Crystal; Space group; Theory; Result
tetragonal Y-Pt-Zn compound YPtZn₆; #123; ML-r²SCAN; bare plasma frequency ωpl 5.84 eV
monoclinic cerium vanadium molybdenum phosphide CeVMo₃P₃; #8; ML-r²SCAN; bare plasma frequency ωpl 1.97 eV
Th28Pa3Te22As7; Cmmm; ML-r2SCAN, from the Fermi surface; mean free-carrier plasma frequency ωpl 2.54 eV
SrCa2Mg9; R-3m; ML-r²SCAN; bare plasma frequency ωpl 4.41 eV
tetragonal Au₈Cu₂La₃Si₆Sr; #82; ML-r²SCAN; bare plasma frequency ωpl 2.93 eV
YPdPt; P3m1; ML-r²SCAN; bare plasma frequency ωpl 4.39 eV
tetragonal rhodium tin arsenide Rh₉SnAs₂; #123; ML-r²SCAN; bare plasma frequency ωpl 3.63 eV
monoclinic Ca-Pd-Ga compound Ca₈Pd₂Ga; #8; ML-r²SCAN; bare plasma frequency ωpl 2.17 eV